Surrogate-model predictions

Pm-3m ThTe(111) on Fm-3m Ir2P(110) by ML-r2SCAN+rVV10 -> ideal work of separation 3.5 J m-2
YbPd(110)/RuO2(100) by ML-r2SCAN+rVV10 -> ideal work of separation 2.56 J m-2
Ag2MoO4(110)/ThSe2(100) by ML-r2SCAN+rVV10 -> ideal work of separation 1.55 J m-2
Ba2In2O5(100)/NaRhO2(10-14) by ML-r2SCAN+rVV10 -> ideal work of separation 1.66 J m-2
LaZn5(0001)/MgF2(101) by ML-r2SCAN+rVV10 (remark: this method failed a lab check: work of separation) -> ideal work of separation 0.81 J m-2
F-43m GaAs(110) on R-3m AgInO2(01-12) by ML-r2SCAN+rVV10 -> ideal work of separation 0.72 J m-2
TiC(100)/TiB2(0001) by ML-r2SCAN+rVV10 -> ideal work of separation 4.87 J m-2
WN(10-12)/Ba2PbO4(001) by ML-r2SCAN+rVV10 (remark: this method failed a lab check: work of separation) -> ideal work of separation 2.3 J m-2